Surrogate-model predictions

Compound & Case & Functional & Binding energy for Al_Si(0) + N_i(+1) → Al_Si–N_i(+1) [eV] \\
\hline
4H-SiC & extra N atom between lattice sites immediately neighbouring Al substituting for Si & ML-HSE06 & 1.39 \\